Bi3Sr2Sb3Te11 in C2 / ML-r2SCAN+rVV10 / magnetization M 0.000 Bohr magnetons per atom